monoclinic CsAgV<sub>2</sub>O<sub>6</sub> (C2/c)
functional: ML-r²SCAN
average phonon wavenumber: 339 1/cm

tetragonal InBiOSe<sub>2</sub> (P4/nmm)
functional: ML-r2SCAN+rVV10 shifted to the HSE06 gap
589 nm absorption coefficient due to k-conserving transitions: 41.6 per μm

orthorhombic Sr<sub>2</sub>Ru<sub>4</sub>IrB<sub>4</sub> (Fmmm)
functional: ML-r²SCAN
interband part of Im ε(ω) at a photon energy of 1 eV: 25.3

tetragonal Pd<sub>2</sub>Au<sub>2</sub>Al (I4/mmm)
functional: ML-r²SCAN
average elastic wave velocity v<sub>m</sub>: 1.95 km/s

Sc4Rh3Pd (P4/mmm)
functional: ML-r²SCAN
product of resistivity and electron mean free path along the least favourable axis: 15.7 ×10⁻¹⁶ Ω m²

tetragonal Ba<sub>3</sub>RuP<sub>3</sub> (P4/nmm)
functional: ML-r²SCAN
interband part of Im ε(ω) at a photon energy of 5 eV: 6.40

hexagonal CrMoSe<sub>4</sub> (P-6m2)
functional: ML-HSEsol, of the electrons alone, at long wavelengths
RI: 3.88

AuF (Pnma)
functional: ML-r2SCAN+rVV10
density of states at the Fermi energy: 0.0572 per eV per atom

tetragonal Ti<sub>5</sub>Zn<sub>4</sub>Ni (P4/mmm)
functional: ML-r²SCAN
reflectance at the dip minimum: 46.2 %

rhombohedral MnSe<sub>2</sub> (R-3m), (21-34) facet, from the bulk band edges
functional: ML-r2SCAN+rVV10
conduction band minimum below the vacuum level: 5.45 eV

orthorhombic Ag<sub>4</sub>Pt (Immm)
functional: ML-r²SCAN
unscreened Drude plasma energy: 7.14 eV

CuCd2AlSe4 (I-42m)
functional: ML-r2SCAN+rVV10
volume per atom: 24.8 Å³ per atom

tetragonal Al<sub>2</sub>MoO<sub>6</sub> (P4<sub>2</sub>/mnm)
functional: ML-r²SCAN
below-bandgap Fresnel reflectance: 0.154

Li8Cu5Te10 (Cm)
functional: ML-r²SCAN
average phonon wavenumber: 162 1/cm

Pb3H9ClN2O2 (P21)
functional: ML-r2SCAN+rVV10 shifted to the HSE06 gap
refractive index at 589 nm: 2.11

monoclinic GaGeAs<sub>2</sub> (Cm)
functional: ML-r²SCAN
estimated ∂E<sub>g</sub>/∂(ln V): 0.31 eV

CsY3Se5 (C2/m)
functional: ML-r2SCAN+rVV10
net magnetization: 0.000 μ_B/atom

tetragonal Mg<sub>3</sub>Be<sub>3</sub>As<sub>4</sub> (P4/nmm)
functional: ML-HSE06
estimated lowest direct bandgap: 1.26 eV

rhombohedral Ga<sub>4</sub>V<sub>2</sub>O<sub>11</sub> (R32)
functional: ML-r2SCAN+U
bandwidth of spin-wave excitations: 6.2 meV

monoclinic HfLiO<sub>4</sub> (C2/m)
functional: ML-r2SCAN+U shifted to the HSE06 gap
photon energy at which the direct absorption coefficient reaches 10 μm⁻¹: 5.86 eV

monoclinic Bi<sub>2</sub>VO<sub>5</sub> (C2/c)
functional: ML-r2SCAN+U
estimated lowest direct bandgap: 1.27 eV

orthorhombic ScLa<sub>2</sub>Ni (Pmma)
functional: ML-r²SCAN
imaginary part of the dielectric function at 633 nm: 20.0

trigonal MgBe<sub>3</sub>NOF<sub>9</sub> (P3c1)
functional: ML-r2SCAN+rVV10
C<sub>44</sub>: 21.5 GPa

C20H20Br4Cl2N4 (P-1)
functional: ML-r2SCAN+rVV10 shifted to the HSE06 gap
zero-frequency electronic refractive index: 1.84

melt-quenched amorphous Ti<sub>0.56</sub>Si<sub>0.44</sub>O<sub>2</sub>
functional: ML-r2SCAN with HSE06's shift
remark: a learned potential made the glass; this method failed a lab check
refractive index at 633 nm: 1.907

orthorhombic Ga<sub>2</sub>Co<sub>2</sub>PtO<sub>8</sub> (Pbcn)
functional: ML-r2SCAN+U shifted to the HSE06 gap
estimated E<sub>onset</sub> − E<sub>g</sub>: 0.199 eV

tetragonal Zr<sub>2</sub>Ta<sub>4</sub>Mn<sub>5</sub>Sb<sub>4</sub>Mo (P4/mmm)
functional: ML-r²SCAN
negative of the ratio of the real to the imaginary part of the permittivity at 633 nm: 0.01

monoclinic Ag<sub>3</sub>RhF<sub>6</sub> (P2<sub>1</sub>/c)
functional: ML-r²SCAN
polaron binding energy E<sub>pol</sub> (electron): 88 meV

tetragonal Mg<sub>4</sub>RhIr (P4/mmm)
functional: ML-r²SCAN
C<sub>66</sub>: 65.1 GPa

hexagonal BaInAsO (P6<sub>3</sub>mc)
functional: ML-r²SCAN
estimated slope of the minimum direct gap vs. ln(V/V<sub>0</sub>): -3.77 eV

monoclinic La<sub>4</sub>YInSe<sub>9</sub> (P2<sub>1</sub>/c)
functional: ML-r²SCAN
Young's modulus (Y): 68 GPa

tetragonal BaAu<sub>2</sub>O<sub>4</sub> (I4<sub>1</sub>/a), Au vacancy (V<sub>Au</sub>)
functional: ML-r2SCAN with HSE06 band edges
remark: further charges may be stable
trap depth E<sub>c</sub> − E<sub>t</sub> (-/0): 1.39 eV